Calculated results with some random noise added

4H-SiC (P63mc), vacancy on the C sublattice in the first coordination shell of Si at a site normally held by C | approximate HSE06 (remark: Si_C–v_C can rearrange into a lower defect) | binding energy of the +1 complex: 1.21 eV
InGaZnO4 (P2/m), extra O atom between lattice sites and one Al atom in place of a host Ga atom on neighbouring sites, an ordered alloy | approximate HSE06 | binding energy of the neutral pair: -0.05 eV
alpha-quartz SiO2 (P3221), nearest-neighbour configuration of S substituting for O and the Al_Si substitutional defect | approximate HSE06 (remark: Al_Si–S_O(+3) may not be converged) | E(+3/+2) − E_VBM: 0.34 eV
HfO2 (P21/c), Ta on interstitial sites, q = +5, monoclinic | approximate HSE06 | diffusion barrier (along [1 0 1]): 2.45 eV
β-Ga2O3, N in place of one O atom beside Li replacing a Ga atom | approximate HSE06 | +3/+2 level, VBM-referenced: 1.92 eV
α-Al2O3, vacant O site beside an O vacancy | approximate HSE06 | binding energy for v_O(+1) + v_O(+1) → v_O–v_O(+2): 0.3 eV
bromellite (BeO), O vacancy immediately neighbouring one Li atom in place of a host Be atom | approximate HSE06 | transition level below conduction band (+1/0): 4.79 eV
monoclinic ZrO2, Ta occupying one Zr site with C at a site normally held by O as its nearest neighbour | approximate HSE06 | thermodynamic charge transition level (+5/-1) from the valence band: 3.12 eV
HfZrO4 (Pc), H interstitial and the Ta_Hf substitutional defect on neighbouring sites, an ordered alloy | approximate HSE06 | energy of the -1/-2 transition above the valence band top: 4.95 eV
zinc-blende GaAs, Si_Ga-Sn_Ga complex | approximate HSE06 | energy gain upon Si_Ga(+1) + Sn_Ga(+1) → Si_Ga–Sn_Ga(+2): -0.59 eV
rhombohedral LaAlO3, N on the O sublattice immediately neighbouring Sr on the La sublattice | approximate HSE06 (remark: the host may rearrange around N_O–Sr_La(+1)) | transition level above valence band (+1/-1): 1.17 eV
wurtzite AlN (P63mc), 1NN complex of Ti at a site normally held by Al with one Si atom in place of a host Al atom | approximate HSE06 | transition level below conduction band (+2/+1): 2.78 eV
silicon, Ge_Si-C_i complex | approximate HSE06 | transition level above valence band (0/-1): 0.74 eV
hexagonal GaN, Fe_Ga-H_i pair | approximate HSE06 | equilibrium binding energy at the conduction band's bottom: 0.93 eV
β-Si3N4, Al_Si-B_Si pair | approximate HSE06 | neutral binding energy: 0.62 eV
bixbyite Sc2O3, Zr-on-Sc substitution directly beside substitutional Zr on the Sc site | approximate HSE06 | binding energy of the neutral pair: 0.4 eV
In0.5Ga0.5As, with In and Ga in alternate (001) planes (the real alloy is mostly random), S on As's site next to S on As's site | approximate HSE06 | binding energy (positive if they attract) (Fermi level at mid-gap): 0.05 eV
α-quartz GeO2, P-on-Ge substitution and N occupying one O site side by side | approximate HSE06 | +1/0 level, VBM-referenced: 2.05 eV
bixbyite Y2O3, Ca at an Y site paired with a Hf_Y substitution | approximate HSE06 | binding energy of the -1 complex: 0.31 eV
h-BN (P63/mmc), O atom occupying a N site next to a V_B vacancy | approximate HSE06 (remark: v_B can rearrange into a lower defect) | binding energy (Fermi level at mid-gap): 4.03 eV
litharge-type SnO, complex of the H interstitial and K occupying one Sn site at nearest-neighbour separation | approximate HSE06 | binding energy (positive if they attract) (between neutral defects): 1.13 eV
zinc-blende GaP, interstitially diffusing Ar in charge state 0 | approximate HSE06 | activation energy for migration (in all three dimensions): 0.75 eV
rutile SnO2 (P42/mnm), one Nb atom in place of a host Sn atom in the first coordination shell of Ga occupying one Sn site | approximate HSE06 | transition level for +1/0 relative to the VBM: 0.07 eV
diamond, vacant carbon site beside substitutional nitrogen on the carbon sublattice | approximate HSE06 | complex binding energy, N_C(-1) + v_C(-1) → N_C–v_C(-2): 4.28 eV
zinc-blende ZnSe, H_i-H_i pair | approximate HSE06 | charge-neutral pair binding energy: 3.88 eV
WS2 (P63/mmc), interstitial Co diffusion, bulk 2H, charge 0, unpaired electrons: 1 | approximate HSE06 | hopping barrier for long-range diffusion (within the (0 0 1) plane): 0.81 eV
A-La2O3, complex of Al in place of one La atom and a Sr_La substitution | approximate HSE06 (remark: the host may rearrange around Al_La–Sr_La(+1)) | +1/0 charge-state transition energy above the VBM: 0.98 eV
zircon-type HfSiO4, complex of Ti at a site normally held by Hf and substitutional Si on the Hf site at nearest-neighbour separation | approximate HSE06 | neutral-state association energy: 0.78 eV